Calculated results with some random noise added

bulk hexagonal BN, nearest-neighbour pair of a single Si atom replacing B and the N_B substitutional defect by approximate HSE06 (remark: the host may rearrange around N_B–Si_B(0)) => depth of the +1/0 level below the CBM 3.1 eV
α-quartz SiO2, nearest-neighbor pair of a F interstitial and C substituting for Si by approximate HSE06 (remark: C_Si–F_i(0) can rearrange into a lower defect; C_Si–F_i can rearrange into a lower defect) => transition level below conduction band (0/-2) 2.39 eV
monoclinic HfO2 [P21/c], complex of S at an O site and the O vacancy by approximate HSE06 (remark: a level of S_O–v_O may be missing) => CBM-referenced depth of ε(0/-2) 0.92 eV
hexagonal GaN, F interstitial beside Mn substituting for Ga by approximate HSE06 (remark: Mn_Ga–F_i can rearrange into a lower defect) => CBM-referenced depth of ε(-1/-2) -0.15 eV
α-Al2O3, Ge_Al-V_O complex by approximate HSE06 (remark: Ge_Al–v_O(-3) can rearrange into a lower defect; Ge_Al–v_O can rearrange into a lower defect) => ε(-2/-3) measured down from the conduction band edge 1.14 eV
cubic Y2O3, Ge on Y's site next to a vacancy of O by approximate HSE06 => CBM-referenced depth of ε(-1/-2) 1.14 eV